formula & space group & system & functional & remark & result \\
\hline
HgGa4As4Se & R3m & Tm on Hg's site, in the growth that favours it most & ML-r2SCAN+rVV10 with HSE06 band edges & further charges may be stable & defect formation energy at the valence band maximum (q = +1) 0.97 eV \\
Ta₆Ru₅Cr & Immm & - & ML-r2SCAN & - & DOS at EF 0.73 per eV per atom \\
MnAgSbBr₂O₂ & P1̄ & - & ML-r2SCAN and PBEsol+U & - & sum of IR intensities 3050 km/mol \\
Sr₄SiP₄ & R32 & - & ML-r2SCAN+rVV10 & - & longitudinal sound velocity 5.20 km s⁻¹ \\
CuBiO(AsO₄) & P1̄ & - & ML-r2SCAN & - & universal anisotropy index A^U 2.31 \\
ordered Ba₀.₀₆₂₅Sr₀.₂₅Ca₀.₆₈₇₅O & I4/mmm & - & ML-r2SCAN & - & stabilisation energy of the hole polaron 290 meV \\
Ca3Cu2Al3 & Cmcm & - & ML-r2SCAN & - & αs (opaque sample) 34.9 % \\
Rb(O2)4 & R-3m & - & ML-r2SCAN & - & constant-volume specific heat capacity at 298 K 0.839 J g⁻¹ K⁻¹ \\